These calculated values have been blurred a little, so none is exact.

The approximate DFT-HSE06 number for the segregation energy E_seg from the Si₀.₇₅Ge₀.₂₅ interior of C_Ge or C_Si at the Si₀.₇₅Ge₀.₂₅/Si(001) interface (1.69×10¹⁴ per cm²) (remark: the alloy is an ordered stand-in) is about -0.12 eV.
For a system consisting of the In₀.₂₅Ga₀.₇₅N/GaN(0001) heterojunction with an interfacial Cl interstitial (2.85×10¹⁴ per cm²), the approximate DFT-HSE06 shift of the VBO and CBO (In₀.₂₅Ga₀.₇₅N − GaN) is 0.98 eV.
For a system consisting of interstitial platinum (Ptᵢ) diffusion in orthorhombic disilicon dinitride oxide (#36, orthorhombic, neutral), the approximate DFT-r2SCAN Em in the (1 0 0) plane (upper bound) is about 2.97 eV.
Approximate DFT-HSE06 E_mig along [0 0 1] for interstitial tantalum (Taᵢ) diffusion in orthorhombic hafnia (#29, polar orthorhombic, +5 charge state): about 2.37 eV.
When a pair made of a substitutional nitrogen atom and a substitutional selenium atom in silicon-I is treated with approximate DFT-HSE06, the pair binding energy (isolated defects minus complex) for neutral pair from neutral constituents is about 2.75 eV.
Modelling a pair made of strontium incorporated on the hafnium sublattice and copper in an interstitial position in baddeleyite-type hafnia with approximate DFT-r2SCAN, one finds that the (0/-1) acceptor level above the valence band is about 2.36 eV.
The short answer is that the approximate r²SCAN (VASP, unrelaxed) change in electron Schottky barrier height for Si-site Sb at the junction of amorphous Ti₀.₅₀(Si,Ge)0.50 with Si₀.₅Ge₀.₅ (sample no. 7, layer 3, site no. 1, local environment: 3 Ge, 1 Si) is -1.0 eV.
Estimated segregation energy E_seg from the In₀.₅Ga₀.₅P interior for O in place of P at the interface of In0.5Al0.5P on In0.5Ga0.5P(001) (1.55×10¹⁴ per cm²) (approximate DFT-r2SCAN): -0.9 eV.
Based on approximate DFT-HSE06, the pair binding energy (isolated defects minus complex) for neutral pair from neutral constituents for Be on B's site next to a vacancy of B in BN (F-43m) (remark: Be_B–v_B can rearrange into a lower defect) is estimated at about 0.81 eV.
Method: approximate DFT-HSE06; property: pair binding energy (isolated defects minus complex) for (Pt_Si-Te_Si)•• formed from Pt_Si× + Te_Si••; structure: a pair made of a substitutional platinum atom and a substitutional tellurium atom in diamond cubic silicon (#227); value: about 0.80 eV.
System: the Si/Si₀.₇₅Ge₀.₂₅(001) heterostructure with Sn replacing an interfacial Ge or Si atom (1.66×10¹⁴ per cm²) (remark: the alloy is an ordered stand-in); functional: approximate DFT-r2SCAN; ΔE vs. main interface site (Ge site, 3rd atomic layer of Si₀.₇₅Ge₀.₂₅): about 0.0 eV.
Within approximate PBE0, the (+4/+2) transition level above the valence band for a pair made of magnesium incorporated on the indium sublattice and nitrogen incorporated on the oxygen sublattice in cubic indium(III) oxide (remark: the host may rearrange around Mg_In–N_O(+4)) comes to 1.2 eV.
